# Properties predicted by machine learning for possibly hypothetical materials

Calculations on orthorhombic CaAs₂O₆ (space group P2₁2₁2₁) with ML-r²SCAN yield an ionic dielectric constant ε_ion of 6.5.